Rough figures, taken from calculations and perturbed at random.

[approximate r2SCAN meta-GGA] The interfacial segregation energy relative to bulk AlAs for C in place of As at the interface of AlAs on GaAs(001) (0.78×10¹⁴ per cm²) is -0.15 eV.
As for the Bi2Sn2O7(110) (Fd-3m)/LaAlO3(11-20) (R-3c) heterojunction, the valence band step from LaAlO3 to Bi2Sn2O7 with approximate r2SCAN+rVV10 with HSE06 band edges comes out at -0.6 eV.
Next is Ga in W at 800 K, where approximate r2SCAN meta-GGA puts the Gibbs free energy of grain boundary segregation at -0.75 eV.
According to approximate HSE06 + SOC, the conduction band step from Si0.3125Ge0.6875 to Ge for the SiGe (Ge content 68.75%)/Ge heterojunction grown on Si0.25Ge0.75(001) equals about 0.23 eV.
The approximate HSE06 hybrid DFT prediction for the conduction band step from Si to Si0.5Ge0.5 of the interface of Si0.5Ge0.5 grown on (001) silicon (remark: the alloy is an ordered stand-in) is about 0.0 eV.
For the relative energy of the most stable configuration found at 2.52 Å separation (q = -1, closest pair set to zero) for B_C–Si_C in diamond (C), the approximate r2SCAN meta-GGA value is -1.64 eV.
For Be hopping between interstitial positions in β-Ga2O3 (+2 charge state), we find the approximate r2SCAN meta-GGA upper limit of the migration energy for three-dimensional diffusion to be about 1.98 eV.
Going by approximate r2SCAN meta-GGA, the activation energy for diffusion (E_a) for diffusion of Ta-site W via Ta vacancies in bcc Ta should be about 5.0 eV.
Density functional theory with approximate r2SCAN+rVV10 with HSE06 band edges puts the valence band step from MoS2 to PdSe2 for a vertical MoS2/PdSe2 heterostructure of monolayers (remark: this method failed a lab check: barrier for holes) at about 0.28 eV.
Q: What is the approximate r2SCAN+rVV10 with HSE06 band edges conduction band step from WSe2 to InSe for a vertical InSe/WSe2 heterostructure of monolayers? A: -0.93 eV.
Property: dopant segregation energy referenced to the bulk; system: Ga for Ge in plane 3 (site 3, with 2 Ge and 2 Si as neighbours) at a contact of amorphous Ti0.50(Si,Ge)0.50 on Si0.5Ge0.5, sample 10; approximate r2SCAN (VASP, relaxed) value: -0.24 eV.
The approximate r2SCAN+rVV10 with HSE06 band edges number for the valence band step from Ta3I7 to SrCaSn of Pnma SrCaSn(101) on Cmce Ta3I7(110) is about 0.26 eV.
The approximate HSE06 hybrid DFT value of the pairing energy (energy cost of separating the pair) for Fermi level at the host's own trapped hole's level for Al_Hf–H_i in polar orthorhombic HfO2 (Pca21) (remark: the host may rearrange around Al_Hf(+1)) is 0.38 eV.
Note that the approximate HSE06 hybrid DFT pairing energy (energy cost of separating the pair) for neutral pair from neutral constituents for Si_Hf–Ta_Hf in o-HfO2 (Pca21) is 0.0 eV.
